Estimated by a model fitted to DFT

Task: estimate the surrogate HSE06 result for C at an interstitial site immediately neighbouring Na at a site normally held by C in 4H-SiC.
Answer: pair binding energy (Na_C(+1) + C_i(+1) → Na_C–C_i(+2)) 3.39 eV

Q: What does ML-predicted HSE06 give for the Al_Ti-Fe_Ti complex in tetragonal SrTiO3 (space group I4/mcm)?
A: The binding energy when E_F lies at the conduction band's bottom is -0.12 eV.